Estimates for ideal, clean interfaces

Compound & Functional & Separation work [J m-2] \\
\hline
P4$_{2}$/mnm RuO$_{2}$(100)/Fm$\bar{3}$m Pd(100) stack & ML-estimated r²SCAN+rVV10 & 1.9 \\